formula & symmetry & case & theory & remark & result \\
\hline
ZrS₂ monolayer supported on RuAl(110) & - & - & ML-r2SCAN+rVV10 with HSE06 band edges & this method failed a lab check & electron barrier height 0.57 eV \\
CaGe₂/4H-SiC(0001) Schottky junction & - & - & ML-r2SCAN with HSE06 band edges & this method failed a lab check & electron barrier height 1.27 eV \\
La₂Pd₃Si₄ & P2₁/c, monoclinic & - & ML-DFT (r2SCAN) & - & plasma frequency 2.94 eV \\
amorphous As₁₄Sb₁₈Se₆₈ & - & - & ML-r2SCAN+D3 & a learned potential made the glass & energy of formation per atom -0.06 eV/atom \\
Mg2V2CuNiS4O4 & C2/c & - & ML-r2SCAN+U & - & B_0 103 GPa \\
SrRhSn & C2/m, monoclinic & (10-1) face & ML-DFT (r2SCAN) & - & WF 3.08 eV \\
La₃Nd₂Sn₄ & R-3, rhombohedral & - & ML-DFT (r2SCAN) & - & electrical resistivity at 300 K 198 μΩ-cm \\
C15H12S4 & P21212 & neutral H vacancy, H-rich & ML-r2SCAN+rVV10 & - & ΔE_f 1.60 eV \\